ML-r2SCAN+rVV10 with HSE06 band edges gives Fm-3m LuS(100) on R-3m TlErS2(0001) (remark: this method failed a lab check; 4f levels left out) an n-type SBH of 0.3 eV. ML-hybrid DFT (HSE06) predicts that P on Cu's site in Cu3P11 in Cm (remark: further charges may be stable) has a donor level (+/0) above E_v of 0.8 eV. ML-HSE06 with spin–orbit coupling predicts that the junction between GaP and InₓGa₁₋ₓP (x = 0.3125), coherently strained to (001)-oriented GaAs (remark: this method failed a lab check) has a CBM of In₀.₃₁₂₅Ga₀.₆₈₇₅P relative to GaP of 0.2 eV. ML-HSE06 with spin–orbit coupling predicts that the junction between InSb and InₓAl₁₋ₓSb (x = 0.8125), coherently strained to (001)-oriented In₀.₃₁₂₅Al₀.₆₈₇₅Sb (remark: this method failed a lab check) has a VBM of InSb relative to In₀.₈₁₂₅Al₀.₁₈₇₅Sb of 0.1 eV. ML-DFT (r2SCAN) predicts that Ti4CrIn3 in P4/mmm has an elastic shear modulus of 52 GPa. ML-DFT (r2SCAN) predicts that MnCoAl2 in Cmcm has a heat of formation of -0.3 eV/atom. ML-HSE06 with spin–orbit coupling gives the junction between AlₓGa₁₋ₓAs (x = 0.6875) and In₀.₀₆₂₅Al₀.₀₆₂₅Ga₀.₈₇₅As, coherently strained to (110)-oriented GaAs (remark: this method failed a lab check) a CBM of In₀.₀₆₂₅Al₀.₀₆₂₅Ga₀.₈₇₅As relative to Al₀.₆₈₇₅Ga₀.₃₁₂₅As of -0.3 eV. ML-DFT (r2SCAN) gives CeYO₂ (02-21) in R-3m, rhombohedral a surface formation energy of 1.1 J/m^2. ML-r2SCAN+rVV10 predicts that amorphous Y55Si24B21 oxide (remark: a learned potential made the glass) has a mass density (ρ) of 4.1 g/cm³. ML-r2SCAN+D3 gives Ge₂₄Te₇₆ glass (remark: a learned potential made the glass) a ΔE_f of 0.1 eV/atom. ML-r2SCAN+rVV10 predicts that (ZrO₂)₀.₈₁₇(P₂O₅)₀.₁₂₄(B₂O₃)₀.₀₅₉ glass (remark: a learned potential made the glass) has a Young's modulus of 102 GPa. ML-r2SCAN+rVV10 predicts that (Y₂O₃)₀.₈₈₇(ZrO₂)₀.₁₁₃ glass (remark: a learned potential made the glass) has a mass density (ρ) of 5.1 g/cm³. ML-r2SCAN+U+rVV10 gives Sr₂MnPdO₆ in R-3m, rhombohedral an incompressibility of 141 GPa. ML-r2SCAN+rVV10 with HSE06 band edges gives the ZrTe(10-10) [P-6m2]/PtS₂(0001) [P-3m1] contact (remark: this method failed a lab check) an n-type SBH of 0.4 eV. ML-r2SCAN with HSE06 band edges predicts that an Oᵢ center in Sm₂O₃ (samaria) in P-3m1, trigonal (in the growth that favours it most) (remark: further charges may be stable) has a defect formation enthalpy with the Fermi energy at midgap of 0.9 eV. ML-DD-r2SCANH with spin-orbit coupling gives CuSc₂O₃(TeO₃) in P2₁/c, monoclinic a predicted band gap of 3.4 eV.